(110) Ga2ZnSrS5 surface in Pna21 by ML-r2SCAN meta-GGA -> estimated gap at face 2.38 eV
(100) GaInSb2 surface in P-4m2 by ML-r²SCAN+rVV10 -> estimated gap at face 0.09 eV
LaSbTe3 in Pnma, (001) surface by ML-r²SCAN+rVV10 -> estimated gap at face 0.61 eV
(11-20) MoTiCaO6 surface in P312 by ML-r2SCAN meta-GGA -> estimated gap at face 2.52 eV
(101) TaCa7Ge2N9 surface in P21/m by ML-r2SCAN meta-GGA -> estimated gap at face 1.42 eV
(011) CuScSnSe3 surface in Cmcm by ML-r²SCAN+rVV10 -> estimated gap at face 0.66 eV
(001) MoTl2O3S surface in C2/m by ML-r2SCAN meta-GGA -> estimated gap at face 2.44 eV
(10-10) langasite-type CTAS surface by ML-r2SCAN meta-GGA -> estimated gap at face 4.04 eV
(010) C4H4FN3O surface in P21/c by ML-r²SCAN+rVV10 -> estimated gap at face 3.29 eV
(10-10) Ca3Te2Se surface in P-3m1 by ML-r²SCAN+rVV10 -> estimated gap at face 1.57 eV
(001) WCaSr2N4 surface in Fddd by ML-r2SCAN meta-GGA -> estimated gap at face 1.75 eV
SrZrF6 in Cmme, (201) surface by ML-r2SCAN meta-GGA -> estimated gap at face 6.78 eV
(100) CuYCaS3 surface in P21/m by ML-r²SCAN+rVV10 -> estimated gap at face 0.88 eV
(10-10) Ni2TcBa3As2O14 surface in P-3m1 by ML-r²SCAN+U -> estimated gap at face 0.51 eV
(20-1) SnCs2S3 surface in C2/m by ML-r²SCAN+rVV10 -> estimated gap at face 2.76 eV
(010) Ta2Mg2O7 surface in Cmc21 by ML-r2SCAN meta-GGA -> estimated gap at face 3.75 eV
SiSe2 (silicon diselenide) in Ibam, (021) facet by ML-r²SCAN+rVV10 -> estimated gap at face 2.01 eV
Y2O2Te in I4/mmm, (101) surface by ML-r2SCAN meta-GGA -> estimated gap at face 1.23 eV
(110) ZnCdSe2 surface in I-42d by ML-r2SCAN meta-GGA -> estimated gap at face 1.36 eV
NbSe2F2 in P-1, (001) surface by ML-r²SCAN+rVV10 -> estimated gap at face 1.11 eV
(110) ZnCa3O4 surface in P4/mmm by ML-r2SCAN meta-GGA -> estimated gap at face 2.71 eV
(010) Sn2SrS5 surface in Pccn by ML-r²SCAN+rVV10 -> estimated gap at face 1.41 eV
(100) ZnMg2Se2S surface in Cmc21 by ML-r2SCAN meta-GGA -> estimated gap at face 3.07 eV
CaSiN2 (calcium silicon nitride) in I-42d, (110) facet by ML-r2SCAN meta-GGA -> estimated gap at face 3.12 eV